Formula; Space group; Functional; Elastic constant (C11) [GPa]
Zr₃Ru₅P₄; Pm; ML-r2SCAN; 342
Y₂₄NiSn₃Te₉P₈Se₃; C2/m; ML-r2SCAN+rVV10; 137
La₃CaTe₂; Immm; ML-r2SCAN+rVV10; 79
Mg₅Al₅Fe₁₂Si₂; I4̄2m; ML-r2SCAN; 181
MgTiRhAl; F4̄3m; ML-r2SCAN; 189
LiNiBr3; P63/mmc; ML-r2SCAN+U+rVV10; 47
Te₁₀H₈CoN₈O₂; P1̄; ML-r2SCAN+rVV10; 42
BaRe2Os4B2; I4/mmm; ML-r2SCAN; 440
Mg₃Ta₆Ga₁₅Pt₁₃; P4/mmm; ML-r2SCAN; 244
AgInTePo; Cc; ML-r2SCAN+rVV10 and r2SCAN; 58
ScTiAg₄; P4/mmm; ML-r2SCAN; 121
Sc₆Pd₅Cu; Cmmm; ML-r2SCAN; 172